Output of a DFT surrogate for known or invented materials.

At the ML-r2SCAN+rVV10 with HSE06 band edges level, PbS (100) (Fm-3m)/Cu2O (110) (Pn-3m) shows a valence offset (film less substrate) of 0.24 eV.

According to ML-r2SCAN+rVV10 with HSE06 band edges, GaP (110) (F-43m)/AgAlSe2 (101) (I-42d) has a valence offset (film less substrate) of 0.43 eV.

At the ML-r2SCAN+rVV10 with HSE06 band edges level, Pbam Bi2Al4O9(010) on Pnma SrZrO3(010) shows a valence offset (film less substrate) of -0.06 eV.

According to ML-r2SCAN+rVV10 with HSE06 band edges, CoSb3 (110) (Im-3)/LiBr (100) (Fm-3m) has a valence offset (film less substrate) of 3.15 eV.

According to ML-r2SCAN+rVV10 with HSE06 band edges, TiO2 (101) (I4_1/amd)/Cu3VS4 (110) (P-43m) has a valence offset (film less substrate) of -2.75 eV.

At the ML-r2SCAN+rVV10 with HSE06 band edges level, KF (100) (Fm-3m)/Zr3GeO8 (001) (I-42m) shows a valence offset (film less substrate) of -1.32 eV.

According to ML-r2SCAN+rVV10 with HSE06 band edges, CoAl2O4 (110) (Fd-3m)/AgCuS (100) (Cmcm) has a valence offset (film less substrate) of -1.74 eV.

At the ML-r2SCAN+rVV10 with HSE06 band edges level, La2Zr2O7 (110) (Fd-3m)/Al2O3 (11-23) (R-3c) shows a valence offset (film less substrate) of 0.18 eV.

At the ML-r2SCAN+rVV10 with HSE06 band edges level, As2Te3 (100) (C2/m)/CdSe (10-10) (P6_3mc) shows a valence offset (film less substrate) of 0.73 eV.

At the ML-r2SCAN+rVV10 with HSE06 band edges level, KErTe2 (0001) (R-3m)/La2Zr2O7 (110) (Fd-3m) (remark: 4f levels left out) shows a valence offset (film less substrate) of 3.51 eV.

At the ML-r2SCAN+rVV10 with HSE06 band edges level, Pb2O3 (100) (P2_1/c)/MgSe (10-10) (P6_3mc) shows a valence offset (film less substrate) of -0.44 eV.

According to ML-r2SCAN+rVV10 with HSE06 band edges, MgWO4 (010) (P2/c)/CaF2 (111) (Fm-3m) has a valence offset (film less substrate) of 1.96 eV.

According to ML-r2SCAN+rVV10 with HSE06 band edges, SrN2O6 (100) (Pa-3)/BaAl2Te4 (100) (P4/nbm) has a valence offset (film less substrate) of -4.05 eV.

At the ML-r2SCAN+rVV10 with HSE06 band edges level, F-43m ZnTe(110) on F-43m InSb(100) shows a valence offset (film less substrate) of -0.69 eV.

At the ML-r2SCAN+rVV10 with HSE06 band edges level, P63/mmc LiNbO2(0001) on P42/mnm FeF2(001) shows a valence offset (film less substrate) of 1.73 eV.

According to ML-r2SCAN+rVV10 with HSE06 band edges, P21/m ZrSe3(001) on R-3m RbSmO2(10-14) (remark: 4f levels left out) has a valence offset (film less substrate) of 0.08 eV.

At the ML-r2SCAN+rVV10 with HSE06 band edges level, BaCO3 (101) (Pnma)/ZnO (0001)B (P6_3mc), fit 2 shows a valence offset (film less substrate) of -0.86 eV.

According to ML-r2SCAN+rVV10 with HSE06 band edges, Pnma MoO3(100) on I4/mmm Ba2ZrO4(001) has a valence offset (film less substrate) of -2.08 eV.

At the ML-r2SCAN+rVV10 with HSE06 band edges level, SrCuAs (0001) (P6_3/mmc)/CuAlS2 (101) (I-42d) shows a valence offset (film less substrate) of 2.40 eV.

According to ML-r2SCAN+rVV10 with HSE06 band edges, Bi2GeO5 (100) (Cmc2_1)/GaAs (110) (F-43m) has a valence offset (film less substrate) of -2.80 eV.

At the ML-r2SCAN+rVV10 with HSE06 band edges level, CsBr (110) (Pm-3m)/InSe (0001) (P-6m2) shows a valence offset (film less substrate) of -0.63 eV.

According to ML-r2SCAN+rVV10 with HSE06 band edges, NaCl (100) (Fm-3m)/Gd2Sn2O7 (110) (Fd-3m) (remark: 4f levels left out) has a valence offset (film less substrate) of -0.53 eV.

According to ML-r2SCAN+rVV10 with HSE06 band edges, Fm-3m Ar(110) on R-3m Al4C3(0001) has a valence offset (film less substrate) of -6.50 eV.

At the ML-r2SCAN+rVV10 with HSE06 band edges level, Y2MoO6 (100) (C2/c)/SiB3 (110) (Imma), fit 2 shows a valence offset (film less substrate) of -2.03 eV.

At the ML-r2SCAN+rVV10 with HSE06 band edges level, MgAl2C2 (10-11) (P-3m1)/Ga2O3 (10-11) (R-3c) shows a valence offset (film less substrate) of 3.71 eV.

At the ML-r2SCAN+rVV10 with HSE06 band edges level, CaSc2O4 (001) (Pnma)/GaAs (110) (F-43m) shows a valence offset (film less substrate) of -2.94 eV.

According to ML-r2SCAN+rVV10 with HSE06 band edges, PbBrF (001) (P4/nmm)/KErS2 (10-14) (R-3m) (remark: 4f levels left out) has a valence offset (film less substrate) of -1.58 eV.

According to ML-r2SCAN+rVV10 with HSE06 band edges, P4/nmm NdOBr(001) on F-43m SiC(110) (remark: 4f levels left out) has a valence offset (film less substrate) of -1.53 eV.

According to ML-r2SCAN+rVV10 with HSE06 band edges, Pm-3m SrTiO3(100) on Cmc21 Zn2PN3(100) has a valence offset (film less substrate) of -0.87 eV.

According to ML-r2SCAN+rVV10 with HSE06 band edges, Pnma LaScO3(100) on P4/nmm BaHCl(001) has a valence offset (film less substrate) of -0.81 eV.

At the ML-r2SCAN+rVV10 with HSE06 band edges level, Fm-3m Na2Te(111) on Pbca HfO2(011) shows a valence offset (film less substrate) of 2.33 eV.

At the ML-r2SCAN+rVV10 with HSE06 band edges level, P42/nmc ZrO2(100) on F-43m CuCl(100) shows a valence offset (film less substrate) of -3.04 eV.